Properties predicted by machine learning for possibly hypothetical materials (not first-principles results)

We ran ML-r2SCAN+rVV10 on RbKSn2As2 (P3m1) and found that its electron effective mass in the ab plane is 0.131 mₑ.

When KSrRh3PtBi4 (Pm) is calculated with ML-r2SCAN+rVV10, the volumetric mass density is 10.1 g cm⁻³.